monoclinic C₁₄H₁₄Cl₂Sn (C2/c) was studied in ML-HSE06, where its ε_∞ equals 3.0.

Within ML-r²SCAN, tetragonal LiBeAsO₄ (I4̄) is found to have an optical dielectric constant calculated with r2SCAN of 2.8.

Within ML-r²SCAN, cubic MgCo₂Ge (Fm3̄m) is found to have a G of 90 GPa.

a-Si₀.₄₉La₀.₄₃Y₀.₀₈O₁.₅₉₃N₀.₁₀₂ was studied in ML-r²SCAN (remark: a learned potential made the glass), where its form. energy equals -3.3 eV per atom.

hexagonal Be₃Sb₆As₄Pd₉Pb₆ (P6̄) was studied in ML-r²SCAN, where its estimated energy band gap equals 0.0 eV.

Within ML-r2SCAN with HSE06 band edges, the interface between ZrNi₂Si₂ and Si(111), with interfacial P (remark: this method failed a lab check) is found to have an E_c − E_F at the interface of 0.4 eV.

Within ML-r2SCAN+rVV10 with HSE06 band edges, 1L GaS supported on Zn(101̄0) (remark: this method failed a lab check) is found to have an E_c − E_F at the interface of 0.7 eV.

monolayer WSSe (Se side down) on Ti2CCl2 was studied in ML-r2SCAN+rVV10, where its unrelaxed work of separation W_sep equals 0.3 J/m2.

orthorhombic Pt₂RhSe₄N₂ (010) (Ima2) was studied in ML-r2SCAN+rVV10, where its workfunction equals 5.2 eV.

C2H8Cl2As4NiS2 (Cc) was studied in ML-HSE06, where its estimated energy band gap equals 2.7 eV.

orthorhombic CsBr₂F₇ (Amm2) was studied in ML-HSE06, where its estimated energy band gap equals 4.7 eV.

Sn on Y's site in Sr6Y2Al4O15 (C2) was studied in ML-HSE06 (remark: further charges may be stable), where its (1+/0) CTL above the VBM equals 4.1 eV.

Within ML-r²SCAN, LaTe on H-terminated diamond(001) is found to have an interfacial energy σ of 0.8 J/m2.

tetragonal LaNiBP₂ (112) (P4/nmm) was studied in ML-r²SCAN, where its *CO adsorption energy ΔE from r2SCAN equals -1.4 eV.

Cu and Ge on each other's sites in Cu3Ge (Pmmn) (charge: 0) was studied in ML-r²SCAN, where its formation energy of a pair of neighbouring anti-site defects equals 0.8 eV.

Within ML-r2SCAN+rVV10, a neutral Ca vacancy in Ca4Au (Cmce) (Ca-rich) is found to have a formation energy of 1.2 eV.